# Predictions of a model fitted to DFT for possibly hypothetical materials

Q: What does ML-r2SCAN give for a (117)-oriented surface of VGe4 (space group Fmmm, orthorhombic)?
A: The surface energy σ is 0.88 J m-2.

Task: estimate the ML-r2SCAN result for a (001)-oriented surface of CaBeAsF (space group P4/nmm, tetragonal).
Answer: surface energy σ 0.74 J m-2

Q: What does ML-r2SCAN give for a (101)-oriented surface of C9H11IO3 (space group P-1, triclinic)?
A: The surface energy σ is 0.05 J m-2.

Task: estimate the ML-r2SCAN result for a (001)-oriented surface of Mn2Ni2Ge (space group C2/c, monoclinic).
Answer: surface energy σ 1.66 J m-2